A fitted model's guesses for materials that may not exist

ML-HSE06 + SOC run on SiGe (31.25% Ge)/Al0.25Ga0.75As0.375P0.625 on a (110) Ge substrate (remark: this method failed a lab check) finished: valence band step from Al0.25Ga0.75As0.375P0.625 to Si0.6875Ge0.3125 = 0.4 eV